## intermetallic HfCrMn6 (space group P4/mmm, no. 123)
ML-DFT (r2SCAN) results
spin polarisation at Fermi level: -17 %

## Na4Bi3GaO8 (space group R-3m)
ML-r2SCAN shifted to the HSE06 gap results
direct absorption at 589 nm: 0.0 per μm

## scandium rhodium antimonide ScRhSb (space group F-43m, no. 216)
ML-DFT (r2SCAN) results
reflectance (550 nm): 36.7 %

## silver beryllium indium selenide AgBe2InSe4 (space group I-42m, no. 121)
ML-r2SCAN+rVV10 shifted to the HSE06 gap results
refractive index at 589 nm (along c): 2.77